Approximate values: calculated results with some random noise added.

Entry for V(S)-mediated Se(S) diffusion in zinc(II) sulfide (ZnS) (F4̄3m, zinc-blende, q = 0) (remark: The r2SCAN search in 64 sites also met a path whose top is at only about 2.9 eV; The lowest form's or the saddle's largest moves, in the smaller cell and then in HSE06, add up to over 0.8 Å, so HSE06's value is less sure): approximate DFT-r2SCAN migration energy (Em) for three-dimensional transport = 3.28 eV.
Property: migration energy (Em) for three-dimensional transport; system: S migration by the vacancy mechanism in Y2O3 (Ia-3, bixbyite, on O's site, paired with a vacancy of O, charge 0) (remark: At the highest saddle the closed shell isn't the lowest electronic state); approximate DFT-r2SCAN value: about 2.12 eV.
As for Hᵢ diffusion in zirconium mononitride (ZrN) (Fm3̄m, rock-salt), the migration energy (Em) for three-dimensional transport with approximate DFT-r2SCAN comes out at 1.28 eV.
In approximate DFT-r2SCAN, the migration energy (Em) for three-dimensional transport associated with Hfᵢ diffusion in scandium(III) oxide (Sc₂O₃) (Ia3̄, bixbyite, q = +4) (remark: In r2SCAN another form that isn't compact lies up to 0.1 eV below the one that the barrier counts from) is 3.1 eV.
In the case of Auᵢ diffusion in stannic oxide (SnO₂) (P4₂/mnm, rutile, q = +1), the E_mig along [0 0 1] from approximate DFT-HSE06 is 0.19 eV.
When Pdᵢ diffusion in boron arsenide (BAs) (F4̄3m, zinc-blende, q = 0) is treated with approximate DFT-r2SCAN, the migration energy (Em) for three-dimensional transport is about 0.88 eV.
Q: What is the approximate DFT-r2SCAN migration energy (Em) for three-dimensional transport for Zrᵢ diffusion in yttrium aluminum garnet (Y₃Al₅O₁₂) (Ia3̄d, garnet, q = +4) (remark: In r2SCAN a form with the displaced host atom further from the guest, or the host further rearranged, lies up to 0.2 eV below the lowest compact form)? A: about 1.9 eV.
For the migration energy (Em) for three-dimensional transport for Sn migration by the vacancy mechanism in BAs (F-43m, zinc-blende, on B's site, paired with a vacancy of B, charge -2) (remark: The r2SCAN search in 216 sites also met a path whose top is at only about 3.6 eV), the approximate DFT-r2SCAN value is about 3.85 eV.
The approximate DFT-HSE06 migration barrier in the (1 1 0) plane for Fᵢ diffusion in strontium titanium oxide (SrTiO₃) (I4/mcm, tetragonal, q = -1) is about 1.01 eV.
The value we adopt for the approximate DFT-HSE06 E_mig along [0 0 1] of Zrᵢ diffusion in silicon dioxide (SiO₂) (P3₂21, α-quartz, q = +2, unpaired electrons: 2) is about 0.19 eV.
The approximate DFT-HSE06 result for the migration energy (Em) for three-dimensional transport of Al migration by the vacancy mechanism in Si (Fd-3m, diamond-cubic, on Si's site, paired with a vacancy of Si, charge -1) (remark: In r2SCAN, at the lowest form, the triplet lies only +0.06 eV from the closed shell before it relaxes, and it has a path only in the smaller cell) is 2.10 eV.
